Compound & Symmetry & System & Theory & Remark & Result \\
\hline
FeSiAg4GeSe7 & C2 & (100) surface, from the bulk band edges & ML-r2SCAN meta-GGA & - & ionization potential 5.1 eV \\
Mo₂PdIr₅ intermetallic & Amm2, No. 38 & - & ML-r2SCAN meta-GGA & - & modulus of rigidity (G) 168 GPa \\
VN/GaN(101̄0) stack & - & - & ML-r2SCAN with HSE06 band edges & this method failed a lab check & barrier height ΦBn 0.9 eV \\
ordered In₀.₅Al₀.₅As & P4̄m2, No. 115 & carbon substituting for arsenic (C_{As}), in the growth that favours it most & ML-r2SCAN+rVV10 with HSE06 band edges & further charges may be stable & formation energy with the Fermi level at midgap 1.8 eV \\
YIrSb & Pnma & - & ML-r2SCAN+rVV10 & - & K0 141 GPa \\
elemental silicon & Im3̄m, No. 229 & single sulfur impurity atom & ML-r2SCAN meta-GGA & - & solution energy E_sol (elemental solute reference) 0.2 eV \\
CdAsP & I2₁2₁2₁, No. 24 & - & ML-r2SCAN+rVV10 & - & isotope-pure κph at T = 300 K, averaged over directions (BTE, r2SCAN) 4 W/(m·K) \\
GeSb₂O₇ & Pnma, No. 62 & germanium-on-antimony antisite (Ge_{Sb}), in the growth that favours it most & ML-r2SCAN with HSE06 band edges & further charges may be stable & formation energy with the Fermi level at midgap 2.2 eV \\